crystalline PbAlN2 on amorphous Al2O3 with 4.5 O/nm² between them by ML-r²SCAN (remark: a learned potential made the glass) => unrelaxed work of separation 2.71 J/m²